These notes report only estimates from a machine-learned model of what the named methods would give, not calculations or measurements. Some random noise has been added.

For a vacancy of Si next to Cr on Si's site in beta-Si3N4 (P63/m), we find the ML-HSE06 complex binding energy (neutral defects, > 0 is attractive) to be 2.85 eV.
The entry for an overlayer of W(110) on WSi2(101) (molybdenum disilicide type) with carbon at a coverage of 0.95 ML at the buried interface (remark: this method has passed no lab check, and failed one on pairs that react) records the ML-r2SCAN+rVV10 relaxed work of separation as 2.8 J/m2.
The ML-r2SCAN value of the relaxed work of separation (cost per unit area of detaching the film, with the impurity on the more favourable face) for an interface holding 13.4 zirconium atoms per square nanometre between Fe(110) and Ni2B(101) (CuAl2 type) (remark: not checked against measurements) is 3.9 J/m2.
Within ML-HSE06, the binding energy of the complex for neutral pair from neutral constituents (positive = bound) for a pair made of a N interstitial defect and substitutional N on the O site in zircon (ZrSiO$_{4}$) comes to about 2.7 eV.
The ML-r2SCAN prediction for the relaxed adhesion energy (work per area to split the interface, minimized over which surface keeps the impurity) of a layer of Co(0001) on a substrate of In2O3(01-12) (corundum structure) with boron at 0.13 monolayer coverage sandwiched between them (remark: not checked against measurements) is about 2.09 J/m2.
Next is F on Se's site next to interstitial Al in 2H-WSe2 (P63/mmc), where ML-HSE06 puts the binding energy (positive if they attract) (between neutral defects) at 1.9 eV.
System: Os(0001) bonded to Al2O3(0001) (corundum structure) with an amount of sulfur equivalent to 1/3 ML in between (remark: not checked against measurements); functional: ML-r2SCAN; impurity-modified work of separation: about 0.2 J/m2.
In the ML-HSE06 description of C at a substitutional site neighboring a Ni interstitial defect (C_Si–Ni_i) in silicon-I, the binding energy (positive if they attract) (between neutral defects) is 0.1 eV.
What does ML-r2SCAN+rVV10 give for the work of separation after relaxation of Al(111) bonded to MgB-terminated MgB2(10-14) (aluminium diboride type) with an amount of phosphorus equivalent to 0.56 ML in between (remark: this method has passed no lab check, and failed one on pairs that react)? 1.4 J/m2.
For B on Zr's site next to Cl on O's site in monoclinic ZrO2 (P21/c), we find the ML-HSE06 complex binding energy (positive means attraction) for neutral defects to be about 5.0 eV.
Result for aluminum on a host lattice site at the interface of K on Si(111) (remark: an idealized interface), ML-r2SCAN level, interfacial segregation energy (energy at the preferred interface site, taking the semiconductor interior as zero): -0.4 eV.
The ML-HSE06 number for the binding energy of the complex (energy cost of separating the pair) for neutral pair from neutral constituents of B at a substitutional site next to Ru at a substitutional site in α-Ge is 0.0 eV.
The binding energy (positive if they attract) (between neutral defects) for interstitial Na next to interstitial Ta in α-Al2O3 (R-3c), according to ML-HSE06, is 0.3 eV.
What does ML-HSE06 give for the binding energy (positive if they attract) (between neutral defects) of a substitutional vanadium impurity at the Cu site paired with a substitutional H impurity at the O site in cuprite copper(I) oxide? 0.8 eV.
